A fitted model's guesses for possibly hypothetical materials

P213 ZrOS(110) on Cc Ga2Se3(010) / ML-r2SCAN+rVV10 with HSE06 band edges / VBO (ZrOS − Ga2Se3) -1.42 eV